Q: What does ML-r2SCAN meta-GGA give for the (001) surface of B<sub>3</sub>In<sub>2</sub>As<sub>5</sub> (C2)?
A: The ionization potential (IP) is 4.9 eV.

Task: estimate the ML-r2SCAN meta-GGA result for the (100) surface of RhScSrS<sub>4</sub> (P2<sub>1</sub>/m).
Answer: ionization potential (IP) 4.2 eV

Q: What does ML-r²SCAN+U give for the (0001) surface of 1T-NiLi<sub>2</sub>O<sub>2</sub>?
A: The ionization potential (IP) is 3.2 eV.

Q: What does ML-r2SCAN meta-GGA give for the (11-3) surface of Nb<sub>2</sub>K<sub>4</sub>O<sub>7</sub> (C2/m)?
A: The ionization potential (IP) is 5.0 eV.

Q: What does ML-r2SCAN meta-GGA give for the (001) surface of K<sub>10</sub>O<sub>3</sub>I<sub>4</sub> (I4/mmm)?
A: The ionization potential (IP) is 2.7 eV.

Q: What does ML-r2SCAN meta-GGA give for the (1-10) surface of Ti<sub>3</sub>HfCa<sub>4</sub>Sr<sub>12</sub>N<sub>16</sub> (P-1)?
A: The ionization potential (IP) is 2.0 eV.

Task: estimate the ML-r2SCAN meta-GGA result for the (10-12) surface of Mg<sub>2</sub>Tl<sub>2</sub>O<sub>5</sub> (P6<sub>3</sub>/mmc).
Answer: ionization potential (IP) 5.9 eV

Q: What does ML-r2SCAN meta-GGA give for the (111) surface of CaRuO4 (Pbcn)?
A: The ionization potential (IP) is 5.9 eV.

Task: estimate the ML-r²SCAN+rVV10 result for the (101) surface of Y2Sc2BeAl2S10 (P212121).
Answer: ionization potential (IP) 5.9 eV

Q: What does ML-r²SCAN+rVV10 give for the (10-14) surface of CsScSe2 (R-3m)?
A: The ionization potential (IP) is 4.3 eV.

Task: estimate the ML-r²SCAN+U result for the (114) surface of Mn<sub>3</sub>Sb<sub>3</sub>O<sub>8</sub> (I4<sub>1</sub>/amd).
Answer: ionization potential (IP) 4.8 eV

Task: estimate the ML-r²SCAN+rVV10 result for the (210) surface of RbBaPS4 (Pnma).
Answer: ionization potential (IP) 5.2 eV

Q: What does ML-r2SCAN meta-GGA give for the (110) surface of YBiB<sub>2</sub>O<sub>6</sub> (Pmn2<sub>1</sub>)?
A: The ionization potential (IP) is 6.2 eV.

Task: estimate the ML-r2SCAN meta-GGA result for the (110) surface of zinc metaborate (I-4).
Answer: ionization potential (IP) 7.6 eV

Q: What does ML-r2SCAN meta-GGA give for the (11-3) surface of AlCuLu<sub>2</sub>O<sub>6</sub> (P2<sub>1</sub>/c)?
A: The ionization potential (IP) is 6.3 eV.

Q: What does ML-r2SCAN meta-GGA give for the (100) surface of Li<sub>2</sub>SiTe<sub>3</sub> (Cmc2<sub>1</sub>)?
A: The ionization potential (IP) is 5.4 eV.

Task: estimate the ML-r²SCAN+rVV10 result for the (102) surface of CaBi2ZrS6 (P21/c).
Answer: ionization potential (IP) 5.6 eV

Q: What does ML-r2SCAN meta-GGA give for the (102) surface of GaNi<sub>2</sub>AgSe<sub>4</sub> (I-42m)?
A: The ionization potential (IP) is 5.5 eV.

Q: What does ML-r2SCAN meta-GGA give for the (110) surface of GaZn<sub>2</sub>PS<sub>2</sub> (Cmc2<sub>1</sub>)?
A: The ionization potential (IP) is 6.1 eV.

Task: estimate the ML-r2SCAN meta-GGA result for the (001) surface of TiCo<sub>2</sub>K<sub>2</sub>Te<sub>4</sub> (P4<sub>2</sub>/mcm).
Answer: ionization potential (IP) 1.9 eV

Q: What does ML-r2SCAN meta-GGA give for the (102) surface of bismuth vanadium tetraoxide (I-42m)?
A: The ionization potential (IP) is 7.1 eV.

Task: estimate the ML-r2SCAN meta-GGA result for the (10-10) surface of CuScO2 (P63/mmc).
Answer: ionization potential (IP) 5.0 eV

Task: estimate the ML-r2SCAN meta-GGA result for the (10-10) surface of ErK<sub>3</sub>Se<sub>3</sub> (R-3) (remark: 4f levels left out).
Answer: ionization potential (IP) 3.6 eV

Task: estimate the ML-r2SCAN meta-GGA result for the (111) surface of NbCa<sub>2</sub>N<sub>3</sub> (Pba2).
Answer: ionization potential (IP) 3.1 eV

Q: What does ML-r2SCAN meta-GGA give for the (110) surface of Cu<sub>12</sub>VTa<sub>3</sub>S<sub>16</sub> (Pna2<sub>1</sub>)?
A: The ionization potential (IP) is 5.0 eV.

Task: estimate the ML-r²SCAN+rVV10 result for the (01-12) surface of K4Rb2Ca3Re6O18 (P3m1).
Answer: ionization potential (IP) 2.8 eV

Q: What does ML-r2SCAN meta-GGA give for the (100) surface of As<sub>3</sub>O<sub>7</sub> (Pnma)?
A: The ionization potential (IP) is 8.3 eV.

Task: estimate the ML-r2SCAN meta-GGA result for the (010) surface of Mo<sub>2</sub>PbBa<sub>3</sub>O<sub>9</sub> (C2/c).
Answer: ionization potential (IP) 2.6 eV

Task: estimate the ML-r2SCAN meta-GGA result for the (001) surface of strontium metasilicate (P2<sub>1</sub>2<sub>1</sub>2<sub>1</sub>).
Answer: ionization potential (IP) 5.7 eV

Q: What does ML-r2SCAN meta-GGA give for the (11-2) surface of WCaTl<sub>2</sub>O<sub>6</sub> (C2/m)?
A: The ionization potential (IP) is 5.9 eV.

Task: estimate the ML-r²SCAN+rVV10 result for the (010) surface of Ca<sub>3</sub>P<sub>4</sub> (Fdd2).
Answer: ionization potential (IP) 3.7 eV

Q: What does ML-r2SCAN meta-GGA give for the (0001) surface of Na<sub>2</sub>Ra<sub>2</sub>AsPO<sub>8</sub> (P3m1)?
A: The ionization potential (IP) is 4.6 eV.